Calculated results with some random noise added

Compound	Symmetry	System	Theory	Remark	Result
fluorite-type CaF$_{2}$	Fm$\bar{3}$m	Au hopping between interstitial positions, q = +1	approximate r²SCAN	-	migration barrier (in all three dimensions) 1.15 eV
rhombohedral YOF	R$\bar{3}$m	Hf hopping between interstitial positions, q = +4	approximate r²SCAN	r2SCAN's barrier changed by +0.34 eV from the smaller supercell to the larger, so it may not be converged in the cell's size; In r2SCAN the search met a form with two or more host atoms on other elements' sites, 3.1 eV under the path's top; The lowest form's or the saddle's largest moves, in the smaller cell and then in HSE06, add up to over 0.8 Å, so HSE06's value is less sure	migration barrier (within the (0 0 1) plane) 3.38 eV
BN	F-43m	La migration by the interstitial mechanism, zinc-blende, charge +3	approximate r²SCAN	In r2SCAN a form with the displaced host atom further from the guest, or the host further rearranged, lies up to 1.0 eV below the lowest compact form	migration barrier (in all three dimensions) 4 eV
diamond-cubic Ge	Fd$\bar{3}$m	H hopping between interstitial positions, q = -1	approximate r²SCAN	-	migration barrier (in all three dimensions) 0.71 eV
garnet Y$_{3}$Al$_{5}$O$_{12}$	Ia$\bar{3}$d	Co hopping between interstitial positions, q = 0, unpaired electrons: 1	approximate r²SCAN	-	migration barrier (in all three dimensions) 0.03 eV
MgO	Fm-3m	Sb migration by the interstitial mechanism, rock-salt, charge -1	approximate r²SCAN	-	migration barrier (in all three dimensions) 0.6 eV
α-quartz GeO$_{2}$	P3$_{1}$21	F hopping between interstitial positions, q = +1	approximate r²SCAN	-	migration barrier (along [0 0 1]) 1.08 eV
corundum Al$_{2}$O$_{3}$	R$\bar{3}$c	Mo hopping between interstitial positions, q = +3, unpaired electrons: 3	approximate r²SCAN	1 of the search's elastic bands or relaxations gave no result, which could hide a lower path	migration barrier (along [0 0 1]) 3.8 eV